Estimates, from a fitted model

For each compound: ML-estimated direct gap [electronvolts]; ML-estimated thermal conductivity [W/mK]; ML-estimated E_g [electron volts]
orthorhombic Bi2Rb3Cl9 (Pnma) is 3.85 0.365 3.0
Ba0.4Ti0.995Mn0.005Pb0.6O3 is 3.46 2.14 3.4
NiGe(BiO3)2 is 2.96 1.86 2.5
Ag2Ba3Se8Sn2 is 1.77 0.497 1.6
Sn0.96In0.04S is 1.26 1.18 1.1
Ag2Al2TeSe3 is 2.28 0.61 2.4
Ag3NbS4 is 2.91 1.10 2.4
ZnAl0.59Ga1.41O4 is 5.47 8.5 5.0
PdRb2N2 is 1.87 2.24 1.3
Zr0.9409V0.0291S2 is 1.88 7.2 1.7
Ga0.95In0.05As is 1.45 17.0 1.3
MoRb6S5 is 1.76 0.90 1.6
Os2Cd2S7 is 0.67 3.55 0.67
Sn0.9215Si0.0285Se is 1.05 1.22 0.9
orthorhombic CrCl0.8Br0.2Se (Pmmn) is 1.57 3.45 1.3
Ag4TiSe4 is 1.54 0.361 1.3
Mo0.39S2W0.61 is 1.83 80 2.0
Cu3Sb0.4Sn0.6S4 is 1.15 2.16 0.9
ZrSiTe3 is 0.86 1.40 0.58
CuSc5Se8 is 1.10 2.19 1.1
Sr0.912Ca0.038Zn2P2 is 1.69 4.69 1.6
rhombohedral Bi2Te2.61S0.39 (R-3m) is 0.22 1.03 0.23
Si0.17Ge0.83 is 1.23 18.1 0.9
Na3Al2Ag9O9 is 1.86 1.30 2.0